Estimated by a model fitted to DFT

InGaZnO4, Si_i, q = 0, ordered crystalline
functional: estimated r2SCAN
migration energy: 0.92 eV

Al2O3, Ni_Al–V_Al complex in charge state -2, corundum
functional: ML-estimated r2SCAN
migration barrier: 2.49 eV